Estimated by a model fitted to DFT

rhombohedral Ti₂O₃ (0001) grown on cubic YZn (110) was studied in ML-predicted r²SCAN+rVV10, where its work of separation equals 2.12 J/m2.
Within ML-predicted r²SCAN+rVV10, hexagonal Hf (101̄0) grown on hexagonal Ti₂GaN (101̄0) is found to have a work of separation of 2.78 J/m2.
hexagonal Zr₂InN (0001) grown on cubic MgAu (111) was studied in ML-predicted r²SCAN+rVV10, where its work of separation equals 3.11 J/m2.
tetragonal TaMoN (001) grown on cubic VTc (110) was studied in ML-predicted r²SCAN+rVV10, where its work of separation equals 3.11 J/m2.